Surrogate-model predictions

Formula  Theory  Remark  Result
orthorhombic BaTiO₃(010)/orthorhombic BaSiN₂(010) stack  ML-r²SCAN+rVV10  -  separation work 0.6 J/m^2
marcasite-type CuSe₂(001)/monoclinic Ir₄Si₅(001) stack  ML-r²SCAN+rVV10  -  separation work 1.8 J/m^2
Pm-3n V3Si(100) on I41md NbAs(001)  ML-r²SCAN+rVV10  -  separation work 5 J/m^2
F-43m CdSe(110) on I-42m Cu2ZnSiTe4(110)  ML-r²SCAN+rVV10  -  separation work 0.6 J/m^2
rhombohedral NaScO₂(0001)/hexagonal K₃Bi(101̄0) stack  ML-r²SCAN+rVV10  -  separation work 1 J/m^2
hexagonal Zr₅Si₃(0001)/trigonal SrMg₂As₂(0001) stack  ML-r²SCAN+rVV10  this method failed a lab check: work of separation  separation work 2.3 J/m^2
trigonal BeF₂(101̄0)/orthorhombic Sr₃GeO(100) stack  ML-r²SCAN+rVV10  -  separation work 1.1 J/m^2
Fd-3m HfW2(110) on Fm-3m SrO(100)  ML-r²SCAN+rVV10  this method failed a lab check: work of separation  separation work 1.9 J/m^2
tetragonal FePt(100)/cubic LaRh₂(110) stack  ML-r²SCAN+rVV10  -  separation work 4.2 J/m^2
tetragonal MoSi₂(101)/hexagonal Dy(101̄0) stack  ML-r²SCAN+rVV10  -  separation work 3.6 J/m^2
P6/mmm HfB2(0001) on Pnma Cr3C2(101)  ML-r²SCAN+rVV10  -  separation work 5.2 J/m^2
orthorhombic Cr₃C₂(001)/WC-type MoP(0001) stack  ML-r²SCAN+rVV10  -  separation work 5.5 J/m^2
bcc Li(100)/orthorhombic TiGe₂(111) stack  ML-r²SCAN+rVV10  -  separation work 1.8 J/m^2
Bi(0001) on VB(111) (CrB structure)  ML-r²SCAN+rVV10  this method has passed no lab check, and failed one on pairs that react  ideal work of separation (W_sep) 1.2 J/m^2
V(110)/HfSiO₄(100) (zircon structure) stack  ML-r²SCAN+rVV10  this method failed a lab check: a work of adhesion's change between two substrates  ideal work of separation (W_sep) 1.7 J/m^2
R-3m LiCoO2(10-14) on Cmcm Sr3Sn2O7(100)  ML-r²SCAN+rVV10  -  separation work 1 J/m^2
C15 YPt₂(111)/CsCl-type TmTl(111) stack  ML-r²SCAN+rVV10  -  separation work 3.4 J/m^2
fcc Ag(111)/δ-NbN(100) stack  ML-r²SCAN+rVV10  -  separation work 1.5 J/m^2
fcc Cu(110)/tetragonal Ta₂Ni(110) stack  ML-r²SCAN+rVV10  -  separation work 4.4 J/m^2
hexagonal WSe₂(0001)/orthorhombic Ca₃GeO(110) stack  ML-r²SCAN+rVV10  -  separation work 0.7 J/m^2
P6/mmm YGa2(10-11) on P63/mmc Nb4AlC3(0001)  ML-r²SCAN+rVV10  -  separation work 3.4 J/m^2
P63/mmc Ru2B3(10-12) on P3121 Te(10-10)  ML-r²SCAN+rVV10  this method failed a lab check: work of separation  separation work 2 J/m^2
B2 VTc(111)/tetragonal Fe₂B(001) stack  ML-r²SCAN+rVV10  -  separation work 5 J/m^2
tetragonal Hf₂Si(101)/β′-NbRu(101) stack  ML-r²SCAN+rVV10  -  separation work 4.3 J/m^2